Q: What does ML-r2SCAN+rVV10 give for the (001) surface of Rb2NbO2F4 (C2/m)?
A: The ionization potential is 5.85 eV.